Q: What does ML-r2SCAN+U give for orthorhombic Ta2SiO5 (Fddd)?
A: The predicted V(dE_g/dV) is 0.34 eV.